Surrogate-model predictions

Task: estimate the ML-predicted r2SCAN+rVV10 result for Ti9Se2(010) on top of TaAs2(20-1).
Answer: interface separation energy 2.39 J/m²

Task: estimate the ML-predicted r2SCAN+rVV10 result for Hf5Te4(110) on top of CsH(110) (remark: this method failed a lab check: work of separation).
Answer: interface separation energy 0.71 J/m²

Q: What does ML-predicted r2SCAN+rVV10 give for Al(111) on top of SiO2(001) [I-42d] (remark: this method failed a lab check: work of separation)?
A: The interface separation energy is 1.8 J/m².

Q: What does ML-predicted r2SCAN+rVV10 give for SnO2(100) on top of CaCN2(11-20)?
A: The interface separation energy is 0.84 J/m².

Q: What does ML-predicted r2SCAN+rVV10 give for MgPd(110) on top of Mg3Sb2(10-11) (remark: this method failed a lab check: work of separation)?
A: The interface separation energy is 1.3 J/m².

Task: estimate the ML-predicted r2SCAN+rVV10 result for Ni3Sn4(001) on top of Mo2N(001).
Answer: interface separation energy 2.52 J/m²

Q: What does ML-predicted r2SCAN+rVV10 give for Ni3Ge(110) on top of Zr2Si(101)?
A: The interface separation energy is 4.54 J/m².

Q: What does ML-predicted r2SCAN+rVV10 give for TlCl(100) on top of Cu2ZnSnS4(001)?
A: The interface separation energy is 0.47 J/m².

Q: What does ML-predicted r2SCAN+rVV10 give for I4/mmm TiH2(112) on P-31m SrSb2O6(11-20) (remark: this method failed a lab check: work of separation)?
A: The interface separation energy is 3.04 J/m².

Task: estimate the ML-predicted r2SCAN+rVV10 result for Nb3B2(111) on top of BaI2(001) (remark: this method failed a lab check: work of separation).
Answer: interface separation energy 1.03 J/m²

Task: estimate the ML-predicted r2SCAN+rVV10 result for Ba2ZnN2(001) on top of AlP(110).
Answer: interface separation energy 0.86 J/m²

Q: What does ML-predicted r2SCAN+rVV10 give for P-62m Pd2Si(11-21) on P-62m Pt2Ge(11-21)?
A: The interface separation energy is 3.28 J/m².

Task: estimate the ML-predicted r2SCAN+rVV10 result for V3Ge(100) on top of ZnGeN2(010) (remark: this method failed a lab check: work of separation).
Answer: interface separation energy 2.96 J/m²

Task: estimate the ML-predicted r2SCAN+rVV10 result for LaN(100) on top of ScNiBi(110).
Answer: interface separation energy 1.21 J/m²

Task: estimate the ML-predicted r2SCAN+rVV10 result for Tm(10-11) on top of TmNiSb(110) (remark: this method failed a lab check: work of separation).
Answer: interface separation energy 2.48 J/m²

Task: estimate the ML-predicted r2SCAN+rVV10 result for Dy(10-11) on top of TaSi2(10-11).
Answer: interface separation energy 3.28 J/m²

Task: estimate the ML-predicted r2SCAN+rVV10 result for NbSe2(0001) on top of BaBiO3(111) (remark: this method failed a lab check: work of separation).
Answer: interface separation energy 0.58 J/m²

Task: estimate the ML-predicted r2SCAN+rVV10 result for P63/mmc Hf(0001) on P6322 SrTa4O11(10-12) (remark: this method failed a lab check: work of separation).
Answer: interface separation energy 2.77 J/m²

Q: What does ML-predicted r2SCAN+rVV10 give for Cmc21 Ag2GeS3(110) on Fddd Sc2Te3(001)?
A: The interface separation energy is 0.56 J/m².

Task: estimate the ML-predicted r2SCAN+rVV10 result for NdCd(111) on top of BaMg2Bi2(0001) (remark: this method failed a lab check: work of separation).
Answer: interface separation energy 1.25 J/m²

Task: estimate the ML-predicted r2SCAN+rVV10 result for Ama2 Sr2SnS4(100) on R-3c LaAlO3(10-14).
Answer: interface separation energy 0.79 J/m²

Q: What does ML-predicted r2SCAN+rVV10 give for I4/mcm TiSb2(112) on Cmc21 Si2N2O(100) (remark: this method failed a lab check: work of separation)?
A: The interface separation energy is 2.82 J/m².

Q: What does ML-predicted r2SCAN+rVV10 give for MgAu(110) on top of Mo2N(100)?
A: The interface separation energy is 2.26 J/m².

Q: What does ML-predicted r2SCAN+rVV10 give for Hf2S(0001) on top of BeSiN2(100) (remark: this method failed a lab check: work of separation)?
A: The interface separation energy is 3.34 J/m².